crystal & space group & case & functional & remark & result \\
\hline
BaCaTeO & Pmn21 & - & ML-r²SCAN+rVV10 & - & shear modulus 19.0 GPa \\
yttrium platinum antimonide Y$_6$PtSb$_2$ & P-62m, hexagonal & (10-10) slab & ML-r²SCAN+rVV10 & - & work function Φ 3.21 eV \\
amorphous Al$_2$O$_3$-SiO$_2$-Ga$_2$O$_3$-HfO$_2$ (34.3 mol% SiO$_2$, 16.4 mol% HfO$_2$ and 9 mol% Ga$_2$O$_3$, balance Al$_2$O$_3$) & - & - & ML-r²SCAN+rVV10 & a learned potential made the glass & density ρ 4.00 g/cm³ \\
In0.0625Al0.6875Ga0.25N/Al0.875Ga0.125N on GaN(10−10) & - & - & ML-HSE06 + SOC & this method failed a lab check & barrier height for holes going from the first layer to the second layer 0.15 eV \\
amorphous Ta$_2$O$_5$-Bi$_2$O$_3$-HfO$_2$ (29.1 mol% HfO$_2$ and 19.7 mol% Bi$_2$O$_3$, balance Ta$_2$O$_5$) & - & - & ML-r²SCAN with HSE06's shift & a learned potential made the glass; this method failed a lab check & predicted Tauc gap 4.35 eV \\
Ti$_4$PtZn intermetallic & P4/mmm, tetragonal & - & ML-r2SCAN & - & bulk modulus K 146 GPa \\
Sb2Te3 & Pbam & - & ML-r²SCAN+rVV10 & - & formation energy per atom -0.07 eV/atom \\
praseodymium bismuth oxide Pr$_3$BiO$_7$ & Cmcm, orthorhombic & - & ML-evGW0 & 4f levels left out & predicted E$_g$ 3.37 eV \\
lanthanum chromium selenide LaCrSe$_3$ & Pnma, orthorhombic & - & ML-r2SCAN & - & effective mass of electrons 0.58 m0 \\
As1 Cr1 O6 Zr1 & P-31c, trigonal & - & ML-r²SCAN+U & - & hole effective mass m$_h$* 4.9 m0 \\
Ga4SnO7 & Pmn21 & Sb on Sn's site & ML-HSE06 & further charges may be stable & ε(0/-) − E$_v$ 3.26 eV \\
HfO$_2$ with a Co$_3$Ni metal gate & - & - & ML-r2SCAN & a learned potential made the glass & ideal work of separation with unrelaxed surfaces 2.00 J/m² \\
amorphous W$_{74}$Nb$_{26}$ & - & - & ML-r2SCAN & a learned potential made the glass; the modulus is about 15% above a fully relaxed glass's & modulus of elasticity 192 GPa \\
GeRh2Si2 & I4/mmm & (103) surface & ML-r2SCAN & - & γ$_{surf}$ 0.95 J/m² \\
Na (110) on YF$_3$ (111) (β-YF3 structure) & - & - & ML-r²SCAN+rVV10 & this method failed a lab check & ideal work of separation (W$_{sep}$) 0.47 J/m² \\
Sb2O & R-3m & - & ML-r²SCAN+rVV10 & - & predicted E$_g$ 0.00 eV \\
BaMgMnWO6 & F-43m & - & ML-r²SCAN+U & - & hole effective mass m$_h$* 7.1 m0 \\
MgZrRuRh intermetallic & P4mm, tetragonal & - & ML-r2SCAN & - & plasma frequency ω$_p$ 4.95 eV \\
Sr2RuPbC2O10 & C2/c & - & ML-r²SCAN and HSE06 & - & low-frequency dielectric constant 15.3 \\
film of BaSi on CdS (0001) & - & - & ML-r2SCAN & - & specific interfacial energy -2.07 J/m² \\
MgSTe (12.5% Te)/Zn$_{0.5625}$Cd$_{0.1875}$Mg$_{0.25}$S$_{0.3125}$Se$_{0.6875}$ heterostructure on Zn$_{0.875}$Cd$_{0.125}$Se(001) & - & - & ML-HSE06 + SOC & this method failed a lab check & barrier height for holes going from the first layer to the second layer -0.27 eV \\
amorphous Si$_{39}$Ge$_{24}$Te$_{20}$Se$_{17}$ & - & - & ML-r²SCAN+rVV10 & a learned potential made the glass & formation energy relative to the pure elements 0.02 eV/atom \\
Zr (0001) on MgTiO$_3$ (10−14) (ilmenite structure) & - & - & ML-r²SCAN+rVV10 & this method failed a lab check & ideal work of separation (W$_{sep}$) 2.29 J/m² \\
GaAs & P63mc & Sn on Ga's site & ML-DD-RSH-CAM & further charges may be stable & ε(+/0) − E$_v$ 1.53 eV \\